Machine-learning estimates, not calculations

[ML-r2SCAN+rVV10] Pm-3m Pd3Sn(111) grown on P-3m1 MgI2(0001) (remark: this method failed a lab check: work of separation): work of separation per unit area = 0.4 J m-2